amorphous aluminum strontium oxide (Al0.93Sr0.07O1.465); ML-r2SCAN+rVV10 (remark: a learned potential made the glass); Young's modulus: 143 GPa